Surrogate-model predictions

| Crystal | Functional | Remark | Result |
|---|---|---|---|
| orthorhombic NaAlF$_{4}$ (010) on a M-LiTa$_{3}$O$_{8}$ (110) substrate | surrogate r2SCAN+rVV10 | - | work of separation (WoS) 0.22 J m-2 |
| P42/mnm SnO2(110) on Pmn21 AgCd2GaS4(010) | surrogate r2SCAN+rVV10 | - | work of separation (WoS) 1.17 J m-2 |
| hexagonal ScTe (10-10) on a rock-salt HgPo (110) substrate | surrogate r2SCAN+rVV10 | - | work of separation (WoS) 0.87 J m-2 |
| bcc Nb (110) on a hexagonal WSe$_{2}$ (0001) substrate | surrogate r2SCAN+rVV10 | this method failed a lab check: work of separation | work of separation (WoS) 1.3 J m-2 |
| P21/c Pt5Se4(001) on Pbcn AlTaO4(010) | surrogate r2SCAN+rVV10 | this method failed a lab check: work of separation | work of separation (WoS) 0.51 J m-2 |
| fcc Pt (111) on a cubic Nb$_{3}$Sn (100) substrate | surrogate r2SCAN+rVV10 | - | work of separation (WoS) 5.03 J m-2 |
| TaN (10-10) [P-6m2] on a D022 NbGa$_{3}$ (001) substrate | surrogate r2SCAN+rVV10 | - | work of separation (WoS) 2.37 J m-2 |
| orthorhombic PtGe$_{2}$ (010) on a fcc Al (100) substrate | surrogate r2SCAN+rVV10 | - | work of separation (WoS) 2.04 J m-2 |
| Be (0001)/V-terminated cubic perovskite-type SrVO$_{3}$ (001) interface | surrogate r2SCAN+rVV10 | this method has passed no lab check, and failed one on pairs that react | interfacial cleavage energy 1.62 J m-2 |
| cubic Ta$_{3}$Al$_{2}$C (110) on a cubic Fe$_{3}$O$_{4}$ (110) substrate | surrogate r2SCAN+rVV10 | - | work of separation (WoS) 3.28 J m-2 |
| Cu (111)/anti-rutile-type Ti$_{2}$N (110) interface | surrogate r2SCAN+rVV10 | this method has passed no lab check, and failed one on pairs that react | interfacial cleavage energy 3.04 J m-2 |
| cubic Rb$_{2}$Se (111) on a rhombohedral MgB$_{9}$N (0001) substrate | surrogate r2SCAN+rVV10 | - | work of separation (WoS) 0.77 J m-2 |
| olivine-type BeAl$_{2}$O$_{4}$ (010) on a cubic CsHgF$_{3}$ (100) substrate | surrogate r2SCAN+rVV10 | - | work of separation (WoS) 2.3 J m-2 |
| La (111)/ζ-Fe2N-type V$_{2}$C (111) interface | surrogate r2SCAN+rVV10 | this method has passed no lab check, and failed one on pairs that react | interfacial cleavage energy 2.9 J m-2 |
| trirutile MgSb$_{2}$O$_{6}$ (100) on a rhombohedral BaNiF$_{6}$ (11-20) substrate | surrogate r2SCAN+rVV10 | - | work of separation (WoS) 0.45 J m-2 |
| hexagonal Sc$_{5}$Ge$_{3}$ (10-10) on a cubic Ba$_{2}$MgWO$_{6}$ (110) substrate | surrogate r2SCAN+rVV10 | this method failed a lab check: work of separation | work of separation (WoS) 2.13 J m-2 |
| cubic DyH$_{2}$ (111) on a tetragonal BaSe$_{3}$ (100) substrate | surrogate r2SCAN+rVV10 | this method failed a lab check: work of separation | work of separation (WoS) 1.52 J m-2 |
| Mo(110) on Si3N4(10−10) (α-silicon nitride structure) | surrogate r2SCAN+rVV10 | this method failed its lab check | interfacial cleavage energy 3.26 J m-2 |
| Pm-3m LaMg(110) on Cmcm Hf3AlN(001) | surrogate r2SCAN+rVV10 | - | work of separation (WoS) 2.17 J m-2 |
| Im-3m Mo(100) on P-62m Pd2Si(0001) | surrogate r2SCAN+rVV10 | - | work of separation (WoS) 4.32 J m-2 |
| hexagonal Pm (0001) on a hexagonal Pd$_{2}$Si (10-10) substrate | surrogate r2SCAN+rVV10 | - | work of separation (WoS) 3.59 J m-2 |
| Pm-3n Nb3Sn(100) on Pnma TlAgTe(100) | surrogate r2SCAN+rVV10 | this method failed a lab check: work of separation | work of separation (WoS) 1.87 J m-2 |
| cubic Rb$_{2}$S (111) on a rhombohedral CsICl$_{2}$ (01-12) substrate | surrogate r2SCAN+rVV10 | - | work of separation (WoS) 0.21 J m-2 |
| trigonal BeF$_{2}$ (01-11) on a rock-salt MgO (100) substrate | surrogate r2SCAN+rVV10 | - | work of separation (WoS) 0.87 J m-2 |
| hexagonal BN (0001) on a rhombohedral Bi$_{4}$Te$_{3}$ (01-15) substrate | surrogate r2SCAN+rVV10 | - | work of separation (WoS) 0.27 J m-2 |
| hexagonal hafnium (0001) on top of orthorhombic lanthanum chromite (001) | surrogate r2SCAN+rVV10 | this method failed a lab check: work of separation | work of separation (WoS) 3.87 J m-2 |
| hexagonal MoC (10-10) on a hexagonal Ho (10-10) substrate | surrogate r2SCAN+rVV10 | - | work of separation (WoS) 4.37 J m-2 |
| I4/mmm MoSi2(101) on Fm-3m SrF2(110) | surrogate r2SCAN+rVV10 | this method failed a lab check: work of separation | work of separation (WoS) 0.65 J m-2 |
| Pb (001)/Ti-terminated 211 MAX-type Ti$_{2}$SC (0001) interface | surrogate r2SCAN+rVV10 | this method has passed no lab check, and failed one on pairs that react | interfacial cleavage energy 2.48 J m-2 |
| hexagonal WC (10-10) on a cubic ZnSe$_{2}$ (100) substrate | surrogate r2SCAN+rVV10 | this method failed a lab check: work of separation | work of separation (WoS) 1.17 J m-2 |
| Pm-3m ThRh3(111) on Im-3m V(100) | surrogate r2SCAN+rVV10 | - | work of separation (WoS) 4.39 J m-2 |
| hexagonal Tb (10-10) on a trigonal Ni$_{2}$In$_{3}$ (10-10) substrate | surrogate r2SCAN+rVV10 | - | work of separation (WoS) 3.02 J m-2 |